Formula & Space group & Theory & High-frequency dielectric constant \\
\hline
monoclinic RbSr(NH$_{2}$)$_{3}$ & C2/c & ML-HSE06 & 2.63 \\